Estimates, from a fitted model

Columns: ML-estimated band gap [electron volts]; ML-estimated highest phonon frequency [cm⁻¹]; ML-estimated Debye temperature [K]; ML-estimated bulk modulus K [GPa]; ML-estimated volume per atom [Å³]
Cu₀.₀₅Sn₀.₉₅O (P4/nmm, No. 129) = 1.27 544 290 34.2 18.15
Bi₂CrCl₂O₁₁ = 2.95 1161 230 36.5 14.81
CH₃.₉₈Li₀.₀₂CsN₃ = 4.77 3737 270 22.8 11.37
Sr₃O₄ = 3.81 561 380 89 16.31
As₄Fe = 0.16 339 430 108 17.24
AlMgCsTe₃ = 2.69 350 140 15.7 37.1
AlPtNO₄ = 2.40 1163 360 95 12.36
Fe₂PbS₄ = 0.72 399 220 32.5 21.1
ZrP₁.₇B₀.₃S₇ = 2.29 797 230 17.7 24.8
MgTeCo = 0.80 289 290 68 19.82
CsSbSO (P4/nmm) = 2.53 662 150 18.7 28.1
Al₂Se₁.₆₃Te₁.₃₇ = 2.62 413 220 31.7 28.6
TbHoO₃ = 5.38 616 400 155 14.10
Na₃SbSe₃.₅O₀.₅ = 1.97 428 180 20.9 25.8
TiSe₁.₉₈S₀.₀₂ = 0.08 314 230 38.0 21.7
CFeH₅I₃N₂ = 2.17 2710 170 14.1 18.92